Estimates for ideal, clean interfaces

With estimated r2SCAN+rVV10, we obtain for a cubic VN(100)/tetragonal Mn2Au(103) junction an interface separation energy of 2.29 J/m2.